A fitted model's guesses for materials that may not exist (not simulated directly)

Within ML-r2SCAN+rVV10, the (331) facet of cubic Br2Ca (space group Fm-3m) (from the bulk band edges) is found to have an ionization energy of 7.03 eV.